Rough figures, taken from calculations and perturbed at random

Task: estimate the approximate HSE result for V_O–Ca_Al in alpha-alumina [R-3c].
Answer: ε(+2/+1) − Ev 0.41 eV

Task: estimate the approximate HSE result for P_Te–Cl_Te in zinc-blende cadmium telluride (remark: the host may rearrange around Cl_Te–P_Te(+2)).
Answer: ε(+2/0) − Ev -0.16 eV

Q: What does approximate HSE give for Ti_Si–Sc_Si in 4H-silicon carbide [P63mc] (remark: at or just beyond a band edge in HSE06)?
A: The ε(+1/0) − Ev is 0.52 eV.

Q: What does approximate HSE give for Ca on Y's site next to Zr on Y's site in cubic Y2O3 [Ia-3]?
A: The ε(+1/0) − Ev is -0.1 eV.

Task: estimate the approximate HSE result for P_In–P_In in cubic indium phosphide [F-43m] (remark: at or just beyond a band edge in HSE06).
Answer: ε(+3/+2) − Ev 0.38 eV

Task: estimate the approximate HSE result for V_Sc–Zr_Sc in bixbyite scandium oxide (remark: the host may rearrange around Zr_Sc–v_Sc(+2); the host may rearrange around Zr_Sc–v_Sc(+1)).
Answer: ε(+2/+1) − Ev 0.88 eV

Q: What does approximate HSE give for Se on Si's site next to Te on Si's site in diamond cubic Si [Fd-3m]?
A: The ε(+2/+1) − Ev is 0.5 eV.

Task: estimate the approximate HSE result for V_O–V_Hf in hafnium oxide [Pca21] (remark: the host may rearrange around v_Hf–v_O(0)).
Answer: ε(0/-2) − Ev 1.67 eV